Calculated results with some random noise added

bixbyite Y2O3, Ga_Y–V_Y complex, q = -3 | approximate r2SCAN | diffusion barrier (in all three dimensions): 2.35 eV
monoclinic HfO2, -3 state of Ta_Hf–V_Hf pair | approximate HSE06 | migration energy (along [0 0 1]): 3.55 eV
quartz-type GeO2, H interstitial [+1] | approximate r2SCAN | migration barrier (in all three dimensions): 0.11 eV
CaF2 [Fm-3m], C_int, q = -2, fluorite-type, unpaired electrons: 2 | approximate HSE06 (remark: In r2SCAN a form with the displaced host atom further from the guest, or the host further rearranged, lies up to 0.3 eV below the lowest compact form) | migration enthalpy (within the (1 1 1) plane): 0.35 eV
SnO [P4/nmm], interstitially diffusing H [+1], tetragonal | approximate HSE06 | diffusion barrier (within the (0 0 1) plane): 0.08 eV
rutile SnO2, B(i) in charge state +3 | approximate HSE06 | energy barrier for diffusion (excluding formation) (along [0 0 1]): 0.84 eV
fcc Pt, Zr_Pt bound to a nearest-neighbour Pt vacancy | approximate r2SCAN | energy barrier for diffusion (excluding formation) (in all three dimensions): 0.93 eV
ZrSiO4 [I41/amd], Ta(i) carrying total charge +2, zircon-type, unpaired electrons: 1 | approximate r2SCAN | rate-limiting migration barrier (along [0 0 1]): 0.32 eV
CdTe [F-43m], La(i) in charge state +3, zinc-blende | approximate r2SCAN (remark: The lowest form's or the saddle's largest moves, in the smaller cell and then in HSE06, add up to over 0.8 Å, so HSE06's value is less sure) | long-range migration barrier (in all three dimensions): 0.47 eV
fcc Cu, F_int | approximate r2SCAN | migration barrier (in all three dimensions): 0.17 eV
BN, vacancy-assisted Ti on B sites (with V_B) [-2], zinc-blende | approximate HSE06 | migration barrier (in all three dimensions): 4.76 eV
InGaZnO4 [P2/m], vanadium migration by the interstitial mechanism, ordered crystalline, charge +2, unpaired electrons: 3 | approximate DFT-HSE06 (remark: In r2SCAN a form with the displaced host atom further from the guest, or the host further rearranged, lies up to 0.3 eV below the lowest compact form; At the lowest form or the saddle a carrier is only weakly bound, and spreads over much of the supercell) | migration barrier (along [0 1 0]): 0.86 eV
YF3 [Pnma], Sb on interstitial sites with charge +3, orthorhombic | approximate r2SCAN | migration enthalpy (along [0 1 0]): 1.15 eV
NiSi [Pnma], Ge hopping via vacancies, orthorhombic, on Ni's site, paired with a vacancy of Ni | approximate r2SCAN | energy barrier for diffusion (excluding formation) (along [0 1 0]): 2.66 eV
hafnon, HfSiO4, Fe atom at an interstitial site carrying total charge +3, unpaired electrons: 5 | approximate HSE06 | diffusion barrier (along [0 0 1]): 0.49 eV
bcc Nb, Re_Nb–V_Nb pair | approximate r2SCAN | kinetic barrier to long-range diffusion (in all three dimensions): 2.23 eV
BeO [P63mc], substitutional S on the O sublattice diffusing with a O vacancy with charge +2, wurtzite | approximate r2SCAN | rate-limiting migration barrier (within the (0 0 1) plane): 2.81 eV
GaSb [F-43m], +2 state of Ta_int, zinc-blende, unpaired electrons: 3 | approximate r2SCAN (remark: The search reached its limit of time before it had tried every likely hop, so a lower path is likelier than usual; The lowest form's or the saddle's largest moves, in the smaller cell and then in HSE06, add up to over 0.8 Å, so HSE06's value is less sure) | energy barrier for diffusion (excluding formation) (in all three dimensions): 1.38 eV
BAs [F-43m], -3 state of the La_B–V_B complex, zinc-blende | approximate r2SCAN | diffusion barrier (in all three dimensions): 3.56 eV
GaP, Hf_Ga-V_Ga pair carrying total charge -2, zinc-blende | approximate r2SCAN | rate-limiting migration barrier (in all three dimensions): 1.46 eV
wurtzite ZnO, Mn interstitial with charge +2, unpaired electrons: 5 | approximate HSE06 | diffusion barrier (in all three dimensions): 0.67 eV
C [Fd-3m], As migration by the interstitial mechanism, diamond-cubic, charge -1 | approximate r2SCAN (remark: The program warned of excitonic_instability at the lowest form or on the highest hop, so an electronic state may not be the lowest; At the highest saddle the closed shell isn't the lowest electronic state; If the spin changes on the way, to 2 unpaired electrons, the barrier in r2SCAN could be as low as 7.31 eV; If the spin changes on the way, to 2 unpaired electrons, the barrier in HSE06 could be as low as 7.57 eV) | migration energy (in all three dimensions): 8.12 eV
Ge, P(i) [+1], diamond-cubic | approximate r2SCAN | migration energy (in all three dimensions): 0.3 eV
ZnS [F-43m], interstitially diffusing Cr in the +1 charge state, zinc-blende, unpaired electrons: 5 | approximate HSE06 | migration barrier (in all three dimensions): 0.62 eV
Si, Si-site S with an adjacent Si vacancy in the 0 charge state, diamond-cubic | approximate r2SCAN (remark: By r2SCAN's final energies the form with 2 unpaired electrons is 0.03 eV lower, but its own barrier failed a test; By HSE06's final energies the form with 2 unpaired electrons is 0.12 eV lower, but its own barrier failed a test) | energy barrier for diffusion (excluding formation) (in all three dimensions): 2.37 eV
SiC [P63mc], Ge_Si–V_Si complex in charge state 0, 4H, unpaired electrons: 2 | approximate r2SCAN | migration enthalpy (at least along [2 1 0]): 4.74 eV
anatase TiO2, vacancy-mediated La_Ti (V_Ti partner) with charge -5 | approximate r2SCAN | kinetic barrier to long-range diffusion (along [1 0 0]): 2.32 eV
GaN [P63mc], Zn migration by the vacancy mechanism, wurtzite, on Ga's site, paired with a vacancy of Ga, charge -4 | approximate HSE06 (remark: The guest and the vacancy have formal charges of one sign, so they may repel, and be kept together only by the definition) | long-range migration barrier (within the (0 0 1) plane): 1.86 eV
YOF [R-3m], vacancy-mediated Sc diffusion, rhombohedral, on Y's site, paired with a vacancy of Y, charge -3 | approximate r2SCAN | rate-limiting migration barrier (within the (0 0 1) plane): 2.75 eV
rhombohedral LiTaO3, interstitial Zn in charge state +2 | approximate HSE06 | migration enthalpy (within the (0 0 1) plane): 1.83 eV
MgO, 0 state of Sn_Mg–V_Mg pair, rock-salt | approximate HSE06 | migration barrier (in all three dimensions): 2.65 eV
Al2O3 [R-3c], vacancy-mediated F diffusion, corundum, on O's site, paired with a vacancy of O, charge +1 | approximate HSE06 (remark: At the highest saddle the closed shell isn't the lowest electronic state) | migration barrier (in all three dimensions): 5.37 eV